Estimates for ideal, clean interfaces

ML-predicted r²SCAN+rVV10 predicts that a cubic La(111)/CaAgAs(10-10) stack (remark: this method failed a lab check: work of separation) has a work of separation of 2.2 J/m². ML-predicted r²SCAN+rVV10 gives a Zr(0001)/Hf2Ge(112) stack a work of separation of 4.1 J/m². ML-predicted r²SCAN+rVV10 gives Ni(001)/B-terminated ScB2(11−21) (aluminium diboride structure) (remark: this method has passed no lab check, and failed one on pairs that react) a work of separation of 4.9 J/m². ML-predicted r²SCAN+rVV10 gives a Cu3TaTe4(100)/NaBr(100) stack a work of separation of 0.4 J/m².